Crystal; Space group; System; Theory; Result
hexagonal SnCaBr2Cl2; P6_3mc; -; ML-r2SCAN+rVV10; me* 0.72 m₀
tetragonal AlGa3Au2; P4/mmm; (001) slab; ML-r²SCAN; E_vac − EF 4.53 eV